Machine-learning estimates, not calculations

When hexagonal MgB2 (0001)/hexagonal V2AlC (0001) is calculated with ML-r2SCAN+rVV10, the ideal work of separation is 6.39 J m-2.
When cubic HfN (100)/tetragonal AgGaS2 (110) is calculated with ML-r2SCAN+rVV10 (remark: this method failed a lab check: work of separation), the ideal work of separation is 1.66 J m-2.